Estimates for ideal, clean interfaces

Within ML-predicted r2SCAN+rVV10, NaInS2(10-14) [R-3m] with a Cu2CdSiTe4(001) [I-42m] overlayer is found to have a work of separation of 0.4 J/m².
Sr2Sn(001) [Pnma] with a Sn(110) [I41/amd] overlayer was studied in ML-predicted r2SCAN+rVV10 (remark: this method failed a lab check: work of separation), where its work of separation equals 1.4 J/m².
P63/mmc NiSb(0001) on Fm-3m Co2MnSi(111) was studied in ML-predicted r2SCAN+rVV10, where its work of separation equals 4.9 J/m².
Be(10-11) [P63/mmc] with a Ti3B4(001) [Immm] overlayer was studied in ML-predicted r2SCAN+rVV10, where its work of separation equals 3.2 J/m².
Within ML-predicted r2SCAN+rVV10, CuNbO3(110) [C2/m] with a PbTe(100) [Fm-3m] overlayer is found to have a work of separation of 0.6 J/m².
Pm-3m SrHg(110) on P-4m2 CdZnTe2(100) [zincblende (110)] was studied in ML-predicted r2SCAN+rVV10 (remark: this method failed a lab check: work of separation), where its work of separation equals 1.1 J/m².
Within ML-predicted r2SCAN+rVV10, Fm-3m Co2MnSi(111) on Pm-3m FeNi3(100) is found to have a work of separation of 4.6 J/m².
Within ML-predicted r2SCAN+rVV10, TiH2(112) [I4/mmm] with a Ta3B2(100) [P4/mbm] overlayer is found to have a work of separation of 3.3 J/m².
Within ML-predicted r2SCAN+rVV10, NbIr3(100) [Pm-3m] with an Ir(110) [Fm-3m] overlayer is found to have a work of separation of 5.9 J/m².
PbBrF(001) [P4/nmm] with a MgPdF6(0001) [R-3] overlayer was studied in ML-predicted r2SCAN+rVV10, where its work of separation equals 0.3 J/m².
ZnGa2O4(100) [Fd-3m] with a Sr3As4(110) [Fdd2] overlayer was studied in ML-predicted r2SCAN+rVV10, where its work of separation equals 1.6 J/m².
WO3(001) [P4/nmm] with an Ir2P(100) [Fm-3m] overlayer was studied in ML-predicted r2SCAN+rVV10 (remark: this method failed a lab check: work of separation), where its work of separation equals 1 J/m².
Within ML-predicted r2SCAN+rVV10, Ti5Si3(10-10) [P63/mcm] with a LuRh2(110) [Fd-3m] overlayer is found to have a work of separation of 5.5 J/m².
AcH2(110) [Fm-3m] with a TiN(100) [Fm-3m] overlayer was studied in ML-predicted r2SCAN+rVV10, where its work of separation equals 1.2 J/m².
Within ML-predicted r2SCAN+rVV10, TaNi2(001) [I4/mmm] with an Ag2F(10-10) [P-3m1] overlayer is found to have a work of separation of 2.6 J/m².
Within ML-predicted r2SCAN+rVV10, F-43m InSb(100) on I-42d AgGaTe2(101) is found to have a work of separation of 0.6 J/m².
Within ML-predicted r2SCAN+rVV10, NbSb2(001) [C2/m] with a CoSi2(110) [Fm-3m] overlayer is found to have a work of separation of 3.3 J/m².
Hf3Ge2(110) [P4/mbm] with a ThN(100) [Fm-3m] overlayer was studied in ML-predicted r2SCAN+rVV10, where its work of separation equals 2.5 J/m².
P-4m2 HgCdTe2(100) [zincblende (110)] on Cmce KO(010) was studied in ML-predicted r2SCAN+rVV10, where its work of separation equals 0.3 J/m².
Within ML-predicted r2SCAN+rVV10, RbHoSe2(10-14) [R-3m] with a TiN(100) [Fm-3m] overlayer (remark: this method failed a lab check: work of separation) is found to have a work of separation of 0.7 J/m².
Within ML-predicted r2SCAN+rVV10, I-42d ZnGeAs2(110) on Fddd RuGa2(001) is found to have a work of separation of 1.7 J/m².
Within ML-predicted r2SCAN+rVV10, P63/mmc Re(10-10) on Fm-3m PrH2(110) is found to have a work of separation of 2.7 J/m².
Mg(0001) on BaF2(111) (fluorite structure) was studied in ML-predicted r2SCAN+rVV10 (remark: this method failed a lab check: a work of adhesion's change between two substrates), where its work of separation equals 0.4 J/m².
Within ML-predicted r2SCAN+rVV10, I4/mmm Gd2BiO2(001) on Pnma CaSnO3(010) (remark: this method failed a lab check: work of separation) is found to have a work of separation of 3.3 J/m².